Surrogate-model predictions

Compound & Functional & Remark & Result \\
\hline
Pb(111) on top of VC(110) & surrogate r2SCAN+rVV10 & this method has passed no lab check, and failed one on pairs that react & work of interfacial separation per unit area 1.96 J/m2 \\
TiO2(101) [I41/amd] grown on orthorhombic TlAgTe(101) & surrogate r2SCAN+rVV10 & - & interface separation energy 0.42 J/m2 \\
Pm-3m MgAu(100) on I41/amd Mo2N(100) & surrogate r2SCAN+rVV10 & - & interface separation energy 2.27 J/m2 \\
rhombohedral PdCoO2(01-15) grown on monoclinic SrBi2O4(100) & surrogate r2SCAN+rVV10 & this method failed a lab check: work of separation & interface separation energy 0.84 J/m2 \\
tetragonal Ta2Se(001) grown on cubic SrO(100) & surrogate r2SCAN+rVV10 & this method failed a lab check: work of separation & interface separation energy 0.44 J/m2 \\
orthorhombic NiSi(001) grown on hexagonal Zr(0001) & surrogate r2SCAN+rVV10 & - & interface separation energy 4.49 J/m2 \\
cubic RuAl(110) grown on cubic FeSi(100) & surrogate r2SCAN+rVV10 & this method failed a lab check: work of separation & interface separation energy 4.54 J/m2 \\
D03 LaMg3(100) grown on orthorhombic Pd7Se4(100) & surrogate r2SCAN+rVV10 & - & interface separation energy 3.36 J/m2 \\
hexagonal Pt2Si3(10-10) grown on tetragonal BiOI(001) & surrogate r2SCAN+rVV10 & this method failed a lab check: work of separation & interface separation energy 0.35 J/m2 \\
cubic RuAl(110) grown on tetragonal CoPt(101) & surrogate r2SCAN+rVV10 & - & interface separation energy 3.84 J/m2 \\
AlB2-type ThNi2(10-10) grown on orthorhombic CrSBr(001) & surrogate r2SCAN+rVV10 & this method failed a lab check: work of separation & interface separation energy 0.66 J/m2 \\
body-centered tetragonal In(110) grown on α-V2C(111) & surrogate r2SCAN+rVV10 & - & interface separation energy 2.55 J/m2 \\
P-3m1 BaMg2As2(0001) on I4/mmm Ba2ZnN2(101) & surrogate r2SCAN+rVV10 & - & interface separation energy 0.93 J/m2 \\
C15 PrMg2(110) grown on trigonal MgCl2(0001) & surrogate r2SCAN+rVV10 & this method failed a lab check: work of separation & interface separation energy 0.32 J/m2 \\
P63mc BeO(10-10) on Pmc21 AlGaN2(110) [wurtzite (10-10)] & surrogate r2SCAN+rVV10 & - & interface separation energy 1.1 J/m2 \\
orthorhombic AuSn4(010) grown on cubic SrHg(110) & surrogate r2SCAN+rVV10 & - & interface separation energy 1.33 J/m2 \\
orthorhombic Pd3B(001) grown on TiSi2(021) [Cmcm] & surrogate r2SCAN+rVV10 & - & interface separation energy 3.32 J/m2 \\
W(110) on Sr-ended SrHfO3(010) (orthorhombic perovskite structure) & surrogate r2SCAN+rVV10 & this method failed a lab check: a work of adhesion's change between two substrates & work of interfacial separation per unit area 1.23 J/m2 \\
cubic LaSn3(110) grown on tetragonal CuGaTe2(110) & surrogate r2SCAN+rVV10 & this method failed a lab check: work of separation & interface separation energy 0.89 J/m2 \\
bcc W(100) grown on hexagonal YB2(11-20) & surrogate r2SCAN+rVV10 & - & interface separation energy 4.31 J/m2 \\
Cmcm YGe3(021) on Fd-3m Si(110) & surrogate r2SCAN+rVV10 & this method failed a lab check: work of separation & interface separation energy 2.05 J/m2 \\
defect chalcopyrite ZnIn2Te4(100) grown on tetragonal K2UO4(001) & surrogate r2SCAN+rVV10 & - & interface separation energy 0.24 J/m2 \\
Pnma Ir2Si(001) on P4/mmm CuAu(110) & surrogate r2SCAN+rVV10 & - & interface separation energy 3.03 J/m2 \\
tetragonal Nb5Si3(110) grown on hexagonal Co(0001) & surrogate r2SCAN+rVV10 & - & interface separation energy 3.96 J/m2 \\